* Bi2O3 (R3m), N-on-O substitution (N(O)): ML-r2SCAN with HSE06 band edges (remark: further charges may be stable) E(0/-1) - E_VBM 0.9 eV
* YTaO4 (C2/c), Ti on Ta's site: ML-r2SCAN with HSE06 band edges (remark: further charges may be stable) E(0/-1) - E_VBM 1.0 eV
* CsO8ScW2 (Pnma), Ba-on-Cs substitution (Ba(Cs)): ML-r2SCAN+rVV10 with HSE06 band edges (remark: further charges may be stable) E(0/-1) - E_VBM 5.2 eV
* Bi4Cu3La3 (I-43d), Sn-on-Bi substitution (Sn(Bi)): ML-HSE06 hybrid DFT (remark: further charges may be stable) E(0/-1) - E_VBM 0.0 eV
* Ca3O(CO4) (I4/mcm), interstitial O: ML-DD-RSH-CAM (remark: further charges may be stable) E(0/-1) - E_VBM 3.8 eV
* CaF12MgSn2 (R-3), vacant F site (Va(F)): ML-r2SCAN with HSE06 band edges (remark: further charges may be stable) E(0/-1) - E_VBM 5.8 eV
* BN (P6_3mc), C-on-N substitution (C(N)): ML-r2SCAN with HSE06 band edges (remark: further charges may be stable) E(0/-1) - E_VBM 1.0 eV
* AgIn2PSe2 (I-4m2), Ni on In's site: ML-HSE06 hybrid DFT (remark: further charges may be stable) E(0/-1) - E_VBM 0.2 eV
* Ga2S2Te (I4_1md), N-on-S substitution (N(S)): ML-r2SCAN+rVV10 with HSE06 band edges (remark: further charges may be stable) E(0/-1) - E_VBM 0.8 eV
* B2CsO6Ta (Pmn2_1), Ti-on-B substitution (Ti(B)): ML-r2SCAN with HSE06 band edges (remark: further charges may be stable) E(0/-1) - E_VBM 4.4 eV
* Ba2CeNpS8Sr2 (P-1), O-on-S substitution (O(S)): ML-r2SCAN+rVV10 with HSE06 band edges (remark: further charges may be stable) E(0/-1) - E_VBM 2.2 eV
* AlInO5Sr2 (P2_1/c), antisite Sr on the In sublattice (Sr(In)): ML-HSE06 hybrid DFT (remark: further charges may be stable) E(0/-1) - E_VBM 0.8 eV